ML-r²SCAN gives a neutral nitrogen-site vacancy (VN) in La5Zn2N2 (space group Ima2) (N-rich chemical potentials) an E_f of 3.3 eV.

ML-r²SCAN gives a neutral iron-site vacancy (VFe) in Hf3Fe5Ni6N11 (space group R-3m) (Fe-rich chemical potentials) an E_f of 1.3 eV.

ML-r²SCAN predicts that a neutral germanium-site vacancy (VGe) in TaPdGe (space group P-42m) (Ge-rich chemical potentials) has an E_f of 1.7 eV.

ML-r²SCAN predicts that a neutral cobalt-site vacancy (VCo) in Co2MnSi (space group Cmcm) (Co-rich chemical potentials) has an E_f of 1.5 eV.